Estimated by a model fitted to DFT

[surrogate r²SCAN+rVV10] TaO2(100)/ScAs(100) interface: work of interfacial separation = 1.3 J/m2